Estimates, from a fitted model

# ML-estimated polycrystalline bulk modulus [GPa]; ML-estimated volume per atom V₀ [Å³]
ClF, 7.7, 20
Na4CaSO6, 52, 13.1
Fe2S3, 62, 15.9
Eu5In4Ag2, 34.0, 30
Sr2C3 (No. 12), 58, 19.0
Sr0.48Pr0.52, 18.6, 44
Ca3Fe2O6, 139, 12.4
Bi0.8Sb1.2Te3, 38.6, 33